Surrogate-model predictions

c-In2O3, Li_In–W_In center by ML-HSE06 (remark: shallow levels aren't counted) → transition level ε(+/2+) measured from the VBM 0.36 eV
orthorhombic HfO2 (space group Pca2_1), W_Hf–W_Hf center by estimated HSE06 → binding energy of the complex (isolated defects minus complex) for neutral pair from neutral constituents 0.23 eV
Si, vacancy-assisted diffusion of substitutional nitrogen on silicon sites, -2 charge state by ML-estimated r2SCAN → migration barrier 2.59 eV
monoclinic ZrHfO4 (space group Pc), C_Zr–Be_i center, ordered alloy by estimated HSE06 → binding energy of the complex (isolated defects minus complex) for C_Zr^• + Be_i^•• -> (C_Zr–Be_i)^••• 1.4 eV
hexagonal BN, vacancy-assisted diffusion of substitutional selenium on nitrogen sites, -2 charge state by surrogate r2SCAN → migration barrier 5.78 eV
zircon-type HfSiO4, vacancy-assisted diffusion of substitutional selenium on oxygen sites, neutral by ML-predicted HSE06 → migration barrier 4.37 eV
4H-SiC, Sn_C–Si_i center by ML-estimated HSE06 (remark: shallow levels aren't counted) → transition level ε(2+/3+) measured from the VBM 0.07 eV
rutile TiO2 (space group P4_2/mnm), Na_Ti–Ta_Ti center by estimated HSE06 (remark: shallow levels aren't counted) → transition level ε(2−/0) measured from the VBM 0.77 eV
α-Al2O3 (space group R-3c), Mn_Al–Na_Al center by surrogate HSE06 → binding energy of the complex (isolated defects minus complex) for Mn_Al^• + Na_Al′′ -> (Mn_Al–Na_Al)′ 1.36 eV
α-quartz SiO2 (space group P3_221), Te_O–Si_i center by ML-estimated HSE06 (remark: shallow levels aren't counted) → transition level ε(3+/4+) measured from the VBM 0.04 eV
CdTe, O_Te–Sn_Cd center by ML-HSE06 → binding energy of the complex (isolated defects minus complex) for O_Te^× + Sn_Cd^× -> (O_Te–Sn_Cd)^× 0.54 eV
wurtzite AlN (space group P63mc), C on N's site next to Zn on Al's site by surrogate HSE06 → binding energy of the complex (isolated defects minus complex) for C_N^× + Zn_Al′ -> (C_N–Zn_Al)′ 0.51 eV